Machine-learning estimates, not calculations

| crystal | theory | remark | result |
|---|---|---|---|
| TaN(11$\bar{2}$0) [P$\bar{6}$m2] on a tetragonal Pa(110) substrate | ML-estimated r2SCAN+rVV10 | - | ideal work of separation (W$_{sep}$) 4.56 J/m2 |
| Ni(001)–Ti$_2$N(101) interface | ML-estimated r2SCAN+rVV10 | this method has passed no lab check, and failed one on pairs that react | separation work 3.93 J/m2 |
| trigonal ZrTe$_2$(0001) on a tetragonal Mo$_5$Ge$_3$(110) substrate | ML-estimated r2SCAN+rVV10 | - | ideal work of separation (W$_{sep}$) 1.06 J/m2 |
| cubic Cr$_3$Si(110) on a tetragonal CuAl$_2$(211) substrate | ML-estimated r2SCAN+rVV10 | - | ideal work of separation (W$_{sep}$) 4.44 J/m2 |
| Hf(0001)–TiSi(001) interface | ML-estimated r2SCAN+rVV10 | this method has passed no lab check, and failed one on pairs that react | separation work 3.4 J/m2 |
| P63/mmc VP(10-10) on P-3m1 Ni2In3(01-11) | ML-estimated r2SCAN+rVV10 | - | ideal work of separation (W$_{sep}$) 1.94 J/m2 |
| cubic HfMo$_2$(100) on a tetragonal CsAuCl$_3$(001) substrate | ML-estimated r2SCAN+rVV10 | this method failed a lab check: work of separation | ideal work of separation (W$_{sep}$) 1.22 J/m2 |
| cubic Cu(100) on an orthorhombic BaSiO$_3$(001) substrate | ML-estimated r2SCAN+rVV10 | this method failed a lab check: work of separation | ideal work of separation (W$_{sep}$) 0.69 J/m2 |
| tetragonal Sn(101) on a cubic FeRh(100) substrate | ML-estimated r2SCAN+rVV10 | - | ideal work of separation (W$_{sep}$) 2.91 J/m2 |
| P-3m1 TiSe2(0001) on P212121 BeO2H2(101) | ML-estimated r2SCAN+rVV10 | this method failed a lab check: work of separation | ideal work of separation (W$_{sep}$) 0.21 J/m2 |
| cubic TmAu(110) on a hexagonal TaB$_2$(10$\bar{1}$1) substrate | ML-estimated r2SCAN+rVV10 | - | ideal work of separation (W$_{sep}$) 2.7 J/m2 |
| hexagonal LaZn$_5$(10$\bar{1}$0) on a hexagonal Ti$_3$SiC$_2$(0001) substrate | ML-estimated r2SCAN+rVV10 | - | ideal work of separation (W$_{sep}$) 3.47 J/m2 |
| cubic LaS(100) on a tetragonal TiAl$_3$(112) substrate | ML-estimated r2SCAN+rVV10 | - | ideal work of separation (W$_{sep}$) 1.36 J/m2 |
| Pm-3m LaPd3(110) on Pm-3m LaSn3(110) | ML-estimated r2SCAN+rVV10 | - | ideal work of separation (W$_{sep}$) 2.62 J/m2 |
| P-3m1 SrZn2As2(0001) on R-3m Bi2Te2Se(0001) | ML-estimated r2SCAN+rVV10 | - | ideal work of separation (W$_{sep}$) 0.49 J/m2 |
| hexagonal NbN(10$\bar{1}$2) on a tetragonal NbAs(103) substrate | ML-estimated r2SCAN+rVV10 | - | ideal work of separation (W$_{sep}$) 3.06 J/m2 |